These calculated values have been blurred a little, so none is exact.

The transition level above valence band (0/-1) obtained with approximate HSE for the C-vacancy pair (C_S–V_Mo) in 2H-moly disulfide (P63/mmc) (remark: C_S–v_Mo can rearrange into a lower defect) is about 0.42 eV.
With exchange and correlation described by approximate r²SCAN, the transition level above valence band (+1/0) for the O self-interstitial (O_i) in α-aluminum(III) oxide (R-3c) is about 0.40 eV.
For the Al-F pair (Al_Zr–F_i) in monoclinic zirconium(IV) oxide (P21/c) (remark: Al_Zr–F_i(0) can rearrange into a lower defect; Al_Zr–F_i can rearrange into a lower defect), the approximate PBE0 transition level above valence band (0/-2) is 2.34 eV.
If approximate PBE0 is used for the La-Sr pair (La_Hf–Sr_Hf) in m-hafnium(IV) oxide (remark: the host may rearrange around La_Hf–Sr_Hf(-1)), the resulting transition level above valence band (-1/-3) is about 2.20 eV.
The approximate HSE data give the transition level above valence band (+1/0) for a substitutional Mg impurity at the Al site (Mg_Al) in theta-aluminum(III) oxide as 0.05 eV.
Modelling the F-Y pair (F_O–Y_Hf) in zircon-type hafnium(IV) silicate (remark: the host may rearrange around F_O–Y_Hf(-2)) with approximate r²SCAN, one finds that the transition level above valence band (0/-2) is 5.13 eV.
